Surrogate-model predictions

{"formula": "NiFe₂O₄(100) [Imma] [spinel (110)]/Ba₃As₁₄(010) [P2₁/c]", "xc": "ML-estimated r²SCAN+rVV10", "ideal work of separation (W_sep) [J/m2]": 1}
{"formula": "Im-3m Ra(110) on Fm-3m ThN(100)", "xc": "ML-estimated r²SCAN+rVV10", "ideal work of separation (W_sep) [J/m2]": 0.7}
{"formula": "Ag(100) [Fm3̄m]/Mo₃B₂(201) [P4/mbm]", "xc": "ML-estimated r²SCAN+rVV10", "ideal work of separation (W_sep) [J/m2]": 2.5}
{"formula": "R-3m PdCoO2(01-12) on P63/mmc MoSe2(0001)", "xc": "ML-estimated r²SCAN+rVV10", "remark": "this method failed a lab check: work of separation", "ideal work of separation (W_sep) [J/m2]": 0.6}
{"formula": "R-3m B13C2(01-12) on Cmcm Zr3AlN(001)", "xc": "ML-estimated r²SCAN+rVV10", "ideal work of separation (W_sep) [J/m2]": 4.2}
{"formula": "AlB₂(0001) [P6/mmm]/PtSi(100) [Pnma]", "xc": "ML-estimated r²SCAN+rVV10", "ideal work of separation (W_sep) [J/m2]": 2.7}
{"formula": "Ru(101̄1) [P6₃/mmc]/TbHg(110) [Pm3̄m]", "xc": "ML-estimated r²SCAN+rVV10", "ideal work of separation (W_sep) [J/m2]": 3.7}
{"formula": "MoP(101̄1) [P6̄m2]/TlCl(110) [Pm3̄m]", "xc": "ML-estimated r²SCAN+rVV10", "remark": "this method failed a lab check: work of separation", "ideal work of separation (W_sep) [J/m2]": 1}
{"formula": "P-6m2 LiPd(10-10) on Pnma Cs2S(001)", "xc": "ML-estimated r²SCAN+rVV10", "remark": "this method failed a lab check: work of separation", "ideal work of separation (W_sep) [J/m2]": 1}
{"formula": "Fd-3m LaPt2(100) on Pnma Ru2Si(010)", "xc": "ML-estimated r²SCAN+rVV10", "ideal work of separation (W_sep) [J/m2]": 3.1}
{"formula": "I4/mcm Mo5Si3(110) on R-3m KLaO2(10-14)", "xc": "ML-estimated r²SCAN+rVV10", "remark": "this method failed a lab check: work of separation", "ideal work of separation (W_sep) [J/m2]": 1}
{"formula": "W₂B(211) [I4/mcm]/Pd₃S(001) [Cmcm]", "xc": "ML-estimated r²SCAN+rVV10", "ideal work of separation (W_sep) [J/m2]": 3.6}
{"formula": "Zr₅Te₄(100) [I4/m]/InTe(111) [Fm3̄m]", "xc": "ML-estimated r²SCAN+rVV10", "ideal work of separation (W_sep) [J/m2]": 0.8}
{"formula": "PaIr₃(100) [Pm3̄m]/ScAl₃(100) [Pm3̄m]", "xc": "ML-estimated r²SCAN+rVV10", "ideal work of separation (W_sep) [J/m2]": 6.4}
{"formula": "P21/m HfTe3(001) on P63/mmc MnAs(10-10)", "xc": "ML-estimated r²SCAN+rVV10", "ideal work of separation (W_sep) [J/m2]": 0.6}
{"formula": "Ti(0001) [P6₃/mmc]/Zr₅Te₄(110) [I4/m]", "xc": "ML-estimated r²SCAN+rVV10", "ideal work of separation (W_sep) [J/m2]": 2.3}